Au3 K1 S2 (#164) was studied in ML-r²SCAN+rVV10, where its hole eff. mass equals 0.53 m_0.
Within ML-r²SCAN, Ag1 Cu3 Ga4 Y2 (#115) is found to have a formation enthalpy of -0.45 eV per atom.
La2Ni3 on Ge(110) was studied in ML-r²SCAN, where its interface energy equals -1.61 J/m^2.
Within ML-r²SCAN+rVV10, Ta4Te3SCl28O4 (Pnma) is found to have a predicted energy gap of 2.79 eV.